Estimates from a network trained on simulations for known or invented materials (not first-principles results)

GeCoGa2 (P4/mmm) was studied in ML-PBEsol, where its phonon-limited resistivity at 300 K equals 16.1 μΩ cm.

Sn$_2$IrAu$_9$ (I4$_1$md, tetragonal) was studied in ML-PBEsol + spin-orbit coupling, where its phonon-limited resistivity at 300 K equals 28.7 μΩ cm.

Ti2BeB3 (Imm2) was studied in ML-r2SCAN, where its phonon-limited resistivity at 300 K equals 9.4 μΩ cm.

Sr$_2$ZnInGaCu (Imm2, orthorhombic) was studied in ML-r2SCAN, where its phonon-limited resistivity at 300 K equals 33.1 μΩ cm.

Within ML-r2SCAN, V$_4$GaAuC$_2$ (C222, orthorhombic) is found to have a phonon-limited resistivity at 300 K of 45.6 μΩ cm.

PdRu$_4$ (I4/m, tetragonal) was studied in ML-r2SCAN, where its phonon-limited resistivity at 300 K equals 15.1 μΩ cm.

Within ML-r2SCAN, Ca$_2$CuP$_4$ (P$\bar{4}$m2, tetragonal) is found to have a phonon-limited resistivity at 300 K of 28.4 μΩ cm.

Within ML-PBEsol, MnMg$_3$ (I4/mmm, tetragonal) is found to have a phonon-limited resistivity at 300 K of 18.1 μΩ cm.

Within ML-PBEsol, FeGa$_2$ (I4/mmm, tetragonal) is found to have a phonon-limited resistivity at 300 K of 34.9 μΩ cm.

Y$_2$Mg$_2$MnNi$_3$Ge$_4$ (P3m1, trigonal) was studied in ML-PBEsol, where its phonon-limited resistivity at 300 K equals 42.1 μΩ cm.

CoFeN (P4mm, tetragonal) was studied in ML-r2SCAN, where its phonon-limited resistivity at 300 K equals 35.4 μΩ cm.

Ni$_3$Si (Pm$\bar{3}$m, cubic) was studied in ML-PBEsol, where its phonon-limited resistivity at 300 K equals 38.1 μΩ cm.